Crystal  Space group  System  Method  Remark  Result
Sc3SbTe3  Pm-3m  -  ML-r²SCAN  -  formation energy -1.28 eV per atom
Rb2HgTe2  Ibam  -  ML-r2SCAN+rVV10  -  mean electron effective mass 0.54 electron masses
a-Nb2Zr2O9 on a Si substrate  -  -  ML-r2SCAN with hybrid band edges  a learned potential made the glass; this method failed a lab check  electron barrier 0.41 eV
(001) Ga6CuNiO3F16 surface  P222  -  ML-r²SCAN  -  ionization potential 7.65 eV
CdTe(001) covered by Hf2Si  -  -  ML-r²SCAN  -  interface energy 0.66 J/m²
BaMo3O8  Pnc2  -  ML-r2SCAN+U and HSE06  -  static dielectric constant 23.4
Zn2SnGeAs2N2  P-3  -  ML-r2SCAN+rVV10  -  estimated band gap 0.00 eV
C17H9ClAs2Te2  P-1  -  ML-r2SCAN+rVV10  -  hole mass 3.9 m_e
LiY3Ga2  Pn-3m  -  ML-r²SCAN  -  estimated band gap 0.00 eV
PtZr2N2  P-3m1  -  ML-HSE06  -  estimated band gap 0.00 eV
orthorhombic Ag3AsS4(010)/cubic SiC2N4(110) junction  -  -  ML-r2SCAN+rVV10  this method failed a lab check  work of separation 0.34 J/m²
SrAs2F12  P32  F vacancy  ML-r2SCAN+rVV10 with HSE06 band edges  further charges may be stable  transition level above valence band (0/-1) 5.12 eV